Rough figures, taken from calculations and perturbed at random

Q: What does approximate HSE06 give for Si on Hf's site next to interstitial N in monoclinic HfO2 (space group P21/c) (remark: N_i can rearrange into a lower defect)?
A: The binding energy (positive if they attract) (Si_Hf(0) + N_i(-1) → Si_Hf–N_i(-1)) is 1.59 eV.